Estimates from a network trained on simulations (not first-principles results).

* Sn3Al2 (space group R-3m): ML-r2SCAN interband part of Im ε(ω) at a photon energy of 1 eV 58
* In4ReAl (space group P-3m1): ML-r2SCAN interband part of Im ε(ω) at a photon energy of 1 eV 39
* Mg2Zn6In7Ru (space group P3m1): ML-r2SCAN interband part of Im ε(ω) at a photon energy of 1 eV 70
* ZrNbRu2 (space group P4/mmm): ML-r2SCAN interband part of Im ε(ω) at a photon energy of 1 eV 29